SiN2 in C2, O-for-N substitution
functional: ML-HSE
remark: further charges may be stable
transition level above valence band (+1/0): 1.56 eV

ordered Sc4Al0.5Ga0.5P5 in P-43m
functional: ML-r²SCAN
plasma frequency: 2.07 eV

Zn2SiS3 in Cc
functional: ML-r²SCAN+rVV10
mean electron mass: 0.53 m_e

amorphous Al67Si20Hf13 oxynitride with 50% N
functional: ML-r²SCAN+rVV10
remark: a learned potential made the glass
density: 4.22 g/cm³

ScW4Si2 in P42/mnm
functional: ML-GGA-PBEsol
bulk modulus: 231 GPa

a-Si0.54La0.3Ti0.16Ox
functional: ML-r²SCAN with HSE06's shift
remark: a learned potential made the glass; this method failed a lab check
predicted Tauc gap: 4.62 eV

CsFe(NH2)F3(100) surface in P212121
functional: ML-r²SCAN
ionization energy: 4.98 eV

Pd(001) on Hf-ended SrHfO3(010) (orthorhombic perovskite structure)
functional: ML-r²SCAN+rVV10 with HSE06 band edges
electron barrier: 3.15 eV

cubic Rb2Se (111)/orthorhombic SrGd2O4 (001)
functional: ML-r²SCAN+rVV10 with HSE06 band edges
remark: 4f levels left out
valence offset (film less substrate): 1.37 eV

C9H9MgO4 in P-1
functional: ML-r²SCAN+rVV10
mean electron mass: 6.6 m_e

V2O2(O2) in P-3m1
functional: ML-r²SCANh
electronic permittivity: 5.64

Mo2CrSi2C6P12 in C2
functional: ML-HSE
predicted band gap: 0.76 eV

Ag3SbSe2S2 in C2, (001) surface, from the bulk band edges
functional: ML-HSE
ionization energy: 5.87 eV

Mo5NbAs6 in C2/m
functional: ML-r²SCAN
shear modulus: 93 GPa

Ca12Al14O33 (C12A7) in P1
functional: ML-r²SCAN
mean electron mass: 0.52 m_e

Y3Ir2Au in P4/mmm
functional: ML-r²SCAN
predicted band gap: 0.00 eV